Ir3Pt gate on amorphous Al2O3, interfacial oxygen 4.5 nm⁻² by ML-DFT-r2SCAN (remark: a learned potential made the glass) => ideal work of separation with unrelaxed surfaces 1.7 J/m^2
monoclinic GdTiSbO6 (space group Cc) by ML-r2SCAN+U (remark: without LO-TO splitting) => highest Γ-point phonon frequency 759 cm-1